# Properties predicted by machine learning for materials that may not exist (not simulated directly)

When double perovskite Ca₃WO₆(10-1) with a trigonal ZrSe₂(0001) overlayer is calculated with ML-r2SCAN+rVV10 with HSE06 band edges, the valence offset (film less substrate) is 2.09 eV.

We ran ML-r2SCAN+rVV10 with HSE06 band edges on orthorhombic Ba₂ZnAs₂(010) with a cubic KZnF₃(110) overlayer and found that its valence offset (film less substrate) is -5.21 eV.

When tetragonal AgInS₂(110) with a hexagonal GaS(0001) overlayer is calculated with ML-r2SCAN+rVV10 with HSE06 band edges, the valence offset (film less substrate) is 0.12 eV.

We ran ML-r2SCAN+rVV10 with HSE06 band edges on tetragonal SnO(001) with an orthorhombic TiP₂S₆(110) overlayer and found that its valence offset (film less substrate) is -2.05 eV.

When TiO₂(100) (P4₂/mnm) with a rhombohedral CdCl₂(0001) overlayer is calculated with ML-r2SCAN+rVV10 with HSE06 band edges, the valence offset (film less substrate) is -0.33 eV.

We ran ML-r2SCAN+rVV10 with HSE06 band edges on hexagonal BeO(10-10) with a monoclinic MnPS₃(001) overlayer and found that its valence offset (film less substrate) is 1.70 eV.

We ran ML-r2SCAN+rVV10 with HSE06 band edges on rhombohedral RbLaS₂(0001) with a tetragonal Si₃Ge(112) [diamond structure (110)] overlayer and found that its valence offset (film less substrate) is 0.14 eV.

When P213 ZrOS(110) on R-3m SnSb2Te4(0001) is calculated with ML-r2SCAN+rVV10 with HSE06 band edges, the valence offset (film less substrate) is -1.96 eV.

We ran ML-r2SCAN+rVV10 with HSE06 band edges on I-42d ZnCN2(110) on P63/mmc InSe(0001) and found that its valence offset (film less substrate) is -1.41 eV.

We ran ML-r2SCAN+rVV10 with HSE06 band edges on cubic SrN₂O₆(110) with a triclinic Ca₂V₂O₇(001) overlayer and found that its valence offset (film less substrate) is 0.85 eV.

We ran ML-r2SCAN+rVV10 with HSE06 band edges on Pmc21 AlGaN2(110) [wurtzite (10-10)] on Pca21 ZrO2(110) and found that its valence offset (film less substrate) is 1.46 eV.

We ran ML-r2SCAN+rVV10 with HSE06 band edges on tetragonal AlInAs₂(001) [zincblende (100)] with a monoclinic Ba₂ZnO₃(001) overlayer and found that its valence offset (film less substrate) is -2.23 eV.

We ran ML-r2SCAN+rVV10 with HSE06 band edges on tetragonal CaMoO₄(001) with a monoclinic Y₂SiO₅(11-1) overlayer and found that its valence offset (film less substrate) is 0.68 eV.

We ran ML-r2SCAN+rVV10 with HSE06 band edges on P42/mnm CoF2(100) on Pnma CaZrO3(010) and found that its valence offset (film less substrate) is 0.81 eV.

When I4/mmm Ba2SnO4(001) on Pbca HfO2(010) is calculated with ML-r2SCAN+rVV10 with HSE06 band edges, the valence offset (film less substrate) is 0.20 eV.

When cubic Xe(111) with a wolframite InNbO₄(010) overlayer is calculated with ML-r2SCAN+rVV10 with HSE06 band edges, the valence offset (film less substrate) is 0.28 eV.